crystal & symmetry & method & result \\
\hline
triclinic C$_{15}$H$_{13}$NO$_{5}$ & P1, no. 1 & ML-r2SCAN+rVV10 & hole mass 8.8 m_e \\
tetragonal ZnMg$_{3}$Se$_{4}$ & I$\bar{4}$2m, no. 121 & ML-r²SCAN & mean electron mass 0.203 electron masses \\